MnNbP4S12 in C2/c | ML-DFT-HSE06 | high-frequency dielectric constant 5.94
NaInSnSe3 in P-1 | ML-DFT-r2SCAN | static dielectric constant ε_0 22.9
CsRbSeO3 in P-3m1, (10-12) surface plane | ML-DFT-r2SCAN | ionization potential (IP) 4.94 eV
melt-quenched amorphous TiO2–Bi2O3–SiO2 (89.8 mol% TiO2, 7 mol% Bi2O3, 3.2 mol% SiO2) | ML-r²SCAN+rVV10 (remark: a learned potential made the glass) | Young's modulus (Y) 110 GPa
P63mc InN(11-20) on F-43m InP(110) | ML-r²SCAN+rVV10 with HSE06 band edges | band offset VBM(InN) − VBM(InP) -0.54 eV
Cs3GaAs2 in P21/c | ML-r²SCAN+rVV10, without spin-orbit coupling, averaged at 300 K, over all directions | avg. m_h* 4.2 m₀
Y2Si2Te12O3 in Cm | ML-r²SCAN+rVV10 | m_h* 0.41 m₀
amorphous Zr56Pb44 oxide | ML-r²SCAN with HSE06's shift (remark: a learned potential made the glass; this method failed a lab check) | estimated Tauc gap 3.29 eV